## CdRa₃O₄ [I4/mmm, No. 139]
ML-r2SCAN results
effective mass of a hole (m*_h): 0.96 m_e

## SnScKS₄ [I4̄, No. 82]
ML-r2SCAN+rVV10 results
effective mass of a hole (m*_h): 2.81 m_e

## IrVBa₂O₆ [P2₁/c, No. 14]
ML-r2SCAN+U results
effective mass of a hole (m*_h): 2.76 m_e

## titanium nitride fluoride [Pmmn, No. 59]
ML-r2SCAN+rVV10 results
effective mass of a hole (m*_h): 0.36 m_e

## Bi₃Ag₃GeS₈ [R3̄m, No. 166]
ML-r2SCAN results
effective mass of a hole (m*_h): 0.33 m_e

## VGeCl₄ [P3̄m1, No. 164]
ML-r2SCAN+U+rVV10 results
effective mass of a hole (m*_h): 9.7 m_e

## Bi₂MnS₄ [P4̄2m, No. 111]
ML-r2SCAN results
effective mass of a hole (m*_h): 1.47 m_e

## Zn₆SbBrO₁₂ [R3̄, No. 148]
ML-r2SCAN+rVV10 results
effective mass of a hole (m*_h): 3.3 m_e

## CdMgTe2 [P-4m2]
ML-r2SCAN results
effective mass of a hole (m*_h): 0.76 m_e

## Mg₉Ba₂O₁₁HF [P2₁/m, No. 11]
ML-r2SCAN+rVV10, averaged at 300 K results
mean hole effective mass m_h*: 3.05 m_e

## Cd₇H₈IN [P2₁2₁2₁, No. 19]
ML-r2SCAN+rVV10 results
effective mass of a hole (m*_h): 1.01 m_e

## GaCdTl₃NaCl₈ [C2, No. 5]
ML-r2SCAN+rVV10 results
effective mass of a hole (m*_h): 2.10 m_e

## Na12HfSnRu6Br30O7 [P-1]
ML-r2SCAN+rVV10 results
effective mass of a hole (m*_h): 8.1 m_e

## Cs4Rb3NaBr8 [R-3m]
ML-r2SCAN+rVV10 results
effective mass of a hole (m*_h): 4.3 m_e

## FeCuI₂Cl₂ [C2, No. 5]
ML-r2SCAN+U+rVV10 results
effective mass of a hole (m*_h): 3.4 m_e

## GaZnFrF₆ [Imma, No. 74]
ML-r2SCAN results
effective mass of a hole (m*_h): 2.40 m_e

## V₃ZrBa₄O₁₂ [C2, No. 5]
ML-r2SCAN+U results
effective mass of a hole (m*_h): 6.0 m_e

## TlBiPa2O8 [I-4]
ML-r2SCAN results
effective mass of a hole (m*_h): 1.66 m_e

## AgIn₂Na₃B₂Te₄Se₄ [C2/m, No. 12]
ML-r2SCAN+rVV10, without spin-orbit coupling, averaged at 300 K, over all directions results
mean hole effective mass m_h*: 0.89 m_e

## Cr3MoO6 [R3]
ML-r2SCAN results
effective mass of a hole (m*_h): 6.6 m_e

## Sc₂Se₅ [I4/m, No. 87]
ML-r2SCAN+rVV10 results
effective mass of a hole (m*_h): 0.57 m_e

## NbVCo2O8 [Pm]
ML-HSE06 with spin-orbit coupling where it matters, averaged at 300 K, over all directions results
⟨m_h*⟩ (HSE06): 3.05 m_e

## SnCrRbCl₆ [P312, No. 149]
ML-r2SCAN+U+rVV10 results
effective mass of a hole (m*_h): 12.9 m_e

## Mo₂AcSbO₉ [C2/c, No. 15]
ML-r2SCAN results
effective mass of a hole (m*_h): 12.8 m_e

## ZnAsP [I2₁2₁2₁, No. 24]
ML-HSE06 with spin-orbit coupling where it matters, averaged at 300 K, over all directions results
⟨m_h*⟩ (HSE06): 0.45 m_e

## Gd6Y2ZnS13 [R3]
ML-r2SCAN+rVV10, averaged at 300 K results
mean hole effective mass m_h*: 1.71 m_e

## strontium hexafluoroarsenate [P1, No. 1]
ML-r2SCAN+rVV10 results
effective mass of a hole (m*_h): 26.6 m_e

## HfK₂Si₃O₉ [P4/mnc, No. 128]
ML-r2SCAN results
effective mass of a hole (m*_h): 3.14 m_e

## ordered Ba₂.₅Ca₂.₅Al₂As₆ [P2₁, No. 4]
ML-r2SCAN results
effective mass of a hole (m*_h): 1.04 m_e

## Li₂Si₂O₅·10H₂O [C2, No. 5]
ML-r2SCAN+rVV10 results
effective mass of a hole (m*_h): 21.1 m_e

## WRaS₄ [P2₁/c, No. 14]
ML-r2SCAN+rVV10 results
effective mass of a hole (m*_h): 1.93 m_e

## Sr3P4 [Fdd2]
ML-r2SCAN+rVV10 results
effective mass of a hole (m*_h): 1.78 m_e